Learned estimates of DFT results for real and hypothetical materials (not calculations)

When a (111)-oriented surface of Zr-Sr compound Zr3Sr (#86) is calculated with ML-r2SCAN+rVV10, the surface energy is 1.09 J/m2.
We ran ML-r2SCAN+rVV10 on a (100)-oriented surface of lanthanum dysprosium carbide La3DyC4 (#41) and found that its surface energy is 0.95 J/m2.